Compound; Symmetry; Theory; Effective mass of conduction electrons within the a–b plane [m₀]
tetragonal LiTlBr4 (lithium thallium bromide); I-4; ML-r²SCAN+rVV10; 0.62
Ca5Ta4O15; P-3c1; ML-r2SCAN; 1.48